Estimates, from a fitted model

# ML-estimated indentation hardness [GPa]; ML-estimated thermal conductivity [W m⁻¹ K⁻¹]; ML-estimated bulk modulus B [GPa]
Rh3Yb5O12 is 10 4.21 173
Ni2Cu3Ge is 5.0 54 156
Bi0.94Sb1.06F is 1.5 10.5 47.2
Hf0.49Zr0.51B2 is 19 116 246
Eu3B5O12 is 13 8.0 148
As1 Hf1 Nb1 Sc1 V1 is 6.4 13.0 120
Ta₀.₄Zr₀.₆B₂ is 21 97 258
C5 Nb1 Ta1 Ti1 V1 Zr1 is 30 15.6 261
Fe5SiO2 [I4/mcm] is 9 7.2 162
C2 Mn1 Mo2 Ti1 is 10 20.4 252
Mn2.0425Fe0.1075Ir5B2 is 6.9 10.2 267
Gd4 Ir1 Mg1 is 2.5 1.20 58
Pt2 Zr1 [Fd3̄m] is 6.0 8.9 212
HfW₀.₀₉Sc₁.₉₁ is 2.2 5.5 70
Sr2Gd2P8Rh7Au2 is 6.2 12.2 131
Y0.6La1.4Co7 is 4.2 10.1 109
SrNdAgS3 [Pnma] is 2.3 1.14 57
HoSi2Fe2 is 6.8 13.7 136
Ti₀.₈₆Ni₀.₁₄ [P6₃/mmc] is 3.6 9.0 116
Ce1 Si3 Zr1 is 7.5 9.6 107
Al4 Ca3 Si6 Sr3 is 4.2 3.36 56
Ir2 V1 is 6.7 28.4 291
Al2 C1 is 10 25.7 142
Gd2B3Te2 is 5.2 6.9 76